Predictions of a model fitted to DFT for real and hypothetical materials

- crystalline Pt3Tc on Al2O3: ML-r2SCAN (remark: a learned potential made the glass; this method failed a lab check) effective work function of the metal on the dielectric 5.32 eV